Estimated by a model fitted to DFT

With ML-predicted r²SCAN+rVV10, we obtain for Cu (111) on top of Cs2GeF6 (110) (remark: this method failed a lab check: work of separation) an ideal work of separation (W_sep) of 0.31 J m-2.
Calculations on TmIn3 (110) on top of RuTe2 (110) with ML-predicted r²SCAN+rVV10 (remark: this method failed a lab check: work of separation) yield an ideal work of separation (W_sep) of 1.99 J m-2.
Calculations on ZrGe (001) on top of Ta (110) with ML-predicted r²SCAN+rVV10 yield an ideal work of separation (W_sep) of 3.72 J m-2.
With ML-predicted r²SCAN+rVV10, we obtain for P4/nmm WO3(001) on P63mc GaN(10-10) an ideal work of separation (W_sep) of 0.83 J m-2.
Calculations on Pd3Sn (111) on top of TaIr3 (111) with ML-predicted r²SCAN+rVV10 yield an ideal work of separation (W_sep) of 4.41 J m-2.
With ML-predicted r²SCAN+rVV10, we obtain for Bi2Te2S (0001) on top of GaSb (111)A an ideal work of separation (W_sep) of 0.4 J m-2.
Calculations on Ni (110) on top of Co2Si (100) with ML-predicted r²SCAN+rVV10 yield an ideal work of separation (W_sep) of 5.15 J m-2.
Calculations on Pm-3m RbAu(110) on F-43m BN(110) with ML-predicted r²SCAN+rVV10 yield an ideal work of separation (W_sep) of 0.47 J m-2.
Calculations on SrPd2 (110) on top of La2Zr2O7 (110) with ML-predicted r²SCAN+rVV10 (remark: this method failed a lab check: work of separation) yield an ideal work of separation (W_sep) of 1.12 J m-2.
Calculations on Er (0001) on top of Y2BiO2 (103) with ML-predicted r²SCAN+rVV10 yield an ideal work of separation (W_sep) of 2.06 J m-2.
Calculations on Ti(0001) on WO2(100) (tugarinovite structure) with ML-predicted r²SCAN+rVV10 (remark: this method has passed no lab check, and failed one on pairs that react) yield a separation work of 3.79 J m-2.
With ML-predicted r²SCAN+rVV10, we obtain for VP (10-10) on top of LiO (10-12) (remark: this method failed a lab check: work of separation) an ideal work of separation (W_sep) of 2.84 J m-2.